Compound	Symmetry	Method	Minimum Drude plasma frequency over polarization directions [eV]
tetragonal Au<sub>3</sub>V	P4/mmm, tetragonal	ML-r2SCAN	3.61